ordered Rb0.5Li0.5Br [Cmcm]
functional: ML-r²SCAN+rVV10
largest gap in the phonon spectrum: 115 cm-1

Fe2B3Ru4 [P6_3/mmc]
functional: ML-r2SCAN meta-GGA
largest gap in the phonon spectrum: 91 cm-1

Ag5Pd2F12 [P-1]
functional: ML-r2SCAN meta-GGA
largest gap in the phonon spectrum: 54 cm-1

CaAl2S4 [Fddd]
functional: ML-r2SCAN meta-GGA
largest gap in the phonon spectrum: 45 cm-1

CaBi2O6 [P-31m]
functional: ML-r2SCAN meta-GGA
largest gap in the phonon spectrum: 61 cm-1

Ba3OS2 [P-3m1]
functional: ML-r²SCAN+rVV10
largest gap in the phonon spectrum: 6 cm-1

ZnLaAlTe4 [I-4]
functional: ML-r²SCAN+rVV10
largest gap in the phonon spectrum: 91 cm-1

Rb5S5Br [Pmn21]
functional: ML-r2SCAN meta-GGA
largest gap in the phonon spectrum: 258 cm-1

Ca2CeTi2CdF18 [R-3]
functional: ML-r²SCAN+U
largest gap in the phonon spectrum: 62 cm-1

P8Pt3Se3S9 [C222]
functional: ML-r²SCAN+rVV10
largest gap in the phonon spectrum: 72 cm-1

Ce(HMnO2)3 [R3m]
functional: ML-r²SCAN+U
largest gap in the phonon spectrum: 2100 cm-1

ZnInGeSb3 [Imm2]
functional: ML-r²SCAN+rVV10
largest gap in the phonon spectrum: 5 cm-1

Ni2Sc5SbO12 [I2_12_12_1]
functional: ML-r²SCAN+U
largest gap in the phonon spectrum: 5 cm-1

MgGa2Se4 [R-3m]
functional: ML-r²SCAN+rVV10
largest gap in the phonon spectrum: 21 cm-1

Mg2La3Sb3O14 [R-3m]
functional: ML-r2SCAN meta-GGA
largest gap in the phonon spectrum: 16 cm-1

AlRh2O5 [Cc]
functional: ML-r²SCAN+U
largest gap in the phonon spectrum: 20 cm-1

Ag2CdPtSe4 [Pmn2_1]
functional: ML-r2SCAN meta-GGA
largest gap in the phonon spectrum: 14 cm-1

PrLiSi3 [I4mm]
functional: ML-r2SCAN meta-GGA
largest gap in the phonon spectrum: 34 cm-1

SbScSe3 [R3m]
functional: ML-r²SCAN+rVV10
largest gap in the phonon spectrum: 6 cm-1

LaPt3B [P4mm]
functional: ML-r2SCAN meta-GGA
largest gap in the phonon spectrum: 205 cm-1

Ru2TiNi [Fm-3m]
functional: ML-r2SCAN meta-GGA
largest gap in the phonon spectrum: 2 cm-1

Sc8FeGa3 [P6_3mc]
functional: ML-r2SCAN meta-GGA
largest gap in the phonon spectrum: 7 cm-1

Sr(OH)Br [Pnma]
functional: ML-r2SCAN meta-GGA
largest gap in the phonon spectrum: 2753 cm-1